Surrogate-model predictions

Task: estimate the ML-HSE06 result for C on Hf's site next to K on Hf's site in HfO2 [Pca21].
Answer: binding energy (positive if they attract) (C_Hf(+1) + K_Hf(0) → C_Hf–K_Hf(+1)) 2.25 eV